Formula & Symmetry & Theory & Plasma frequency ω_p [eV] \\
\hline
intermetallic Zn2ZrIr3 & P-1, #2 & ML-DFT (r2SCAN) & 3.96 \\
Ti4RhC2 & Cmcm & ML-DFT (r2SCAN) & 3.03 \\
intermetallic Pd6InSn & P4/mmm, #123 & ML-DFT (r2SCAN) & 4.23 \\
Tm2Zr2InC2 (thulium zirconium indium carbide) & P3m1, #156 & ML-DFT (r2SCAN) & 3.23 \\
intermetallic LaHf7 & P-6m2, #187 & ML-DFT (r2SCAN) & 3.08 \\
intermetallic MgMo2Fe9 & R-3m, #166 & ML-DFT (r2SCAN) & 2.65 \\
intermetallic RhNi6Sn & P4/mmm, #123 & ML-DFT (r2SCAN) & 4.53 \\
SrCoNiGe2 (strontium cobalt nickel germanide) & I-4m2, #119 & ML-DFT (r2SCAN) & 3.39 \\